None of the values below was calculated or measured; each is a machine-learned estimate of what the named method would yield. Some random noise has been added.

For a system consisting of the Cl_i defect at the Tl/Ge(110) interface (remark: an idealized interface), the estimated r2SCAN segregation energy (best interface site versus semiconductor bulk, negative values favour pile-up) is -3.6 eV.
Here the bulk-to-interface segregation energy for one Zn atom in place of a host Si atom placed at the Pd (fcc)-on-Si(110) interface (remark: an idealized interface) is given by estimated r2SCAN as about -2.1 eV.
The estimated r2SCAN result for the interface segregation energy of Sn occupying one Si site placed at the Ta5Si3 (relaxed from COD 1528331)-on-Si(111) interface (remark: an idealized interface) is -0.1 eV.
Modelling Al at an interstitial site at the buried interface of Ag (fcc)-covered Ge(110) (remark: an idealized interface) with estimated r2SCAN, one finds that the segregation energy per dopant atom is -2.5 eV.
Density functional theory with estimated r2SCAN puts the dopant segregation energy (positive if the dopant prefers the semiconductor interior to every interface site) for the NiSi2/Si(110) heterointerface hosting B on a host lattice site (remark: an idealized interface) at -0.9 eV.
For the energy of segregation (dopant at the optimal interface site minus dopant in the semiconductor) of interstitial C at the interface of Si(111) with an overlayer of Ni3Ge (remark: an idealized interface), estimated r2SCAN yields -2.40 eV.
For the segregation energy (energy change on moving the dopant from inside the semiconductor to its most stable interface site) for a single Cu interstitial in the interfacial region of RhSi (FeSi type)/Si(001) (remark: an idealized interface), the estimated r2SCAN value is about -1.65 eV.
The estimated r2SCAN data give the dopant segregation energy for the Be-on-Si substitution where Er meets Si(001) (remark: an idealized interface) as -2.28 eV.
The estimated r2SCAN number for the dopant segregation energy (best interface site relative to the semiconductor interior, negative if the interface is preferred) of a substitutional S atom where CaGe (CrB type) meets Si(001) (remark: an idealized interface) is about -2.9 eV.
As for substitutional P at the interface that Si(111) forms with VGe2 (remark: an idealized interface), the bulk-to-interface segregation energy with estimated r2SCAN comes out at -1.1 eV.
If estimated r2SCAN is used for a single F interstitial in the interfacial region of Ca5Ge3/Si(110) (remark: an idealized interface), the resulting interface segregation energy (referenced to the dopant inside the semiconductor, negative if the best interface site attracts it) is about -4.26 eV.
In this work, the segregation energy per atom (most stable interface position minus a position inside the semiconductor) for the Cr_i defect located at the Ge(001)/NiSi boundary (remark: an idealized interface) at the estimated r2SCAN level is -2.4 eV.
The estimated r2SCAN prediction for the interface segregation energy of the Al-on-Si substitution placed at the Mo3Ga-on-Si(110) interface (remark: an idealized interface) is about -1.57 eV.
The estimated r2SCAN value of the segregation energy (final minus initial energy as the dopant leaves the semiconductor interior for the best interface site) for an interstitial Li atom located at the Si(110)/Yb (fcc) boundary (remark: an idealized interface) is -0.89 eV.
Note on Bi substituting for Si at the Si(001) face beneath a layer of PtGe2 (CaCl2 type) (remark: an idealized interface): interface segregation energy (lowest-energy interface site minus semiconductor bulk site) with estimated r2SCAN is about -1.38 eV.
